Estimates for ideal, clean interfaces

NbIr (110) [P4/mmm] deposited on Ti₅Si₃ (101̄1) [P6₃/mcm] | ML-predicted r²SCAN+rVV10 | interfacial work of separation 4.74 J/m²
MgPd (110) [Pm3̄m] deposited on HfO₂ (100) [P4₂/nmc] | ML-predicted r²SCAN+rVV10 (remark: this method failed a lab check: work of separation) | interfacial work of separation 1.33 J/m²
Cu₂HgSiTe₄ (001) [I4̄2m] deposited on MgRh₂O₄ (100) [Fd3̄m] | ML-predicted r²SCAN+rVV10 | interfacial work of separation 1.47 J/m²
Ag (100) [Fm3̄m] deposited on BaMoO₃ (100) [Pm3̄m] | ML-predicted r²SCAN+rVV10 | interfacial work of separation 1.41 J/m²
In (101) in contact with Mg-terminated MgB₂ (0001) | ML-predicted r²SCAN+rVV10 (remark: this method has passed no lab check, and failed one on pairs that react) | interfacial work of separation 1.45 J/m²
SnSe₂ (0001) [P3̄m1] deposited on Ba₃MgNb₂O₉ (0001) [P3̄m1] | ML-predicted r²SCAN+rVV10 | interfacial work of separation 0.47 J/m²
Ag₃Sn (001) [Pmmn] deposited on YPo (100) [Fm3̄m] | ML-predicted r²SCAN+rVV10 | interfacial work of separation 1.16 J/m²
P-62m TaN(10-11) on I4/mmm Ba4Sb2O(001) | ML-predicted r²SCAN+rVV10 (remark: this method failed a lab check: work of separation) | interfacial work of separation 1.41 J/m²
NbPd₃ (112) [I4/mmm] deposited on MoN (112̄0) [P6₃mc] | ML-predicted r²SCAN+rVV10 | interfacial work of separation 4.01 J/m²
CrB (010) [Cmcm] deposited on LaSn₃ (100) [Pm3̄m] | ML-predicted r²SCAN+rVV10 | interfacial work of separation 3.22 J/m²
ZrTe (101̄0) [P6̄m2] deposited on CaHCl (001) [P4/nmm] | ML-predicted r²SCAN+rVV10 (remark: this method failed a lab check: work of separation) | interfacial work of separation 0.36 J/m²
Hf (101̄0) [P6₃/mmc] deposited on Au (110) [Fm3̄m] | ML-predicted r²SCAN+rVV10 | interfacial work of separation 4.17 J/m²